Predictions of a model fitted to DFT for known or invented materials (not simulated directly)

We ran ML-r2SCAN+U on the Cr₂SnTeO₈(010) surface in Cmmm, orthorhombic (from the bulk band edges) and found that its ionization potential is 7.0 eV.
We ran ML-hybrid DFT (HSE06) on the (112) surface of ZrSnS3 in Pnma (from the bulk band edges) and found that its ionization potential is 5.8 eV.
When the Na₆MnAl₂CdS₈(111̄) surface in P2, monoclinic (from the bulk band edges) is calculated with ML-DFT (r2SCAN), the ionization potential is 4.8 eV.
When the BeB₂O₄(010) surface in Cmc2₁, orthorhombic (from the bulk band edges) is calculated with ML-DFT (r2SCAN), the ionization potential is 8.2 eV.
When the Mg₃VSe₄(310) surface in Pm3̄m, cubic (from the bulk band edges) is calculated with ML-r2SCAN+rVV10, the ionization potential is 4.4 eV.
When the MgBePtO₄(102) surface in Pnma, orthorhombic (from the bulk band edges) is calculated with ML-hybrid DFT (HSE06), the ionization potential is 7.3 eV.
We ran ML-hybrid DFT (HSE06) on the (10-10) surface of GeSi3O8 in P3221 (from the bulk band edges) and found that its ionization potential is 9.6 eV.
We ran ML-r2SCAN+rVV10 on the YPSe₃O(001) surface in P1̄, triclinic (from the bulk band edges) and found that its ionization potential is 6.2 eV.
We ran ML-hybrid DFT (HSE06) on the Ba₂MnF₇(102) surface in P2₁/c, monoclinic (from the bulk band edges) and found that its ionization potential is 7.8 eV.
When the Ca₂PtS₄(110) surface in Pnma, orthorhombic (from the bulk band edges) is calculated with ML-hybrid DFT (HSE06), the ionization potential is 6.3 eV.
When the (101) surface of Ga4As3P in I-42m (from the bulk band edges) is calculated with ML-hybrid DFT (HSE06), the ionization potential is 5.2 eV.
When the Ca₂Si₃O₈(311̄) surface in C2/m, monoclinic (from the bulk band edges) is calculated with ML-hybrid DFT (HSE06), the ionization potential is 7.6 eV.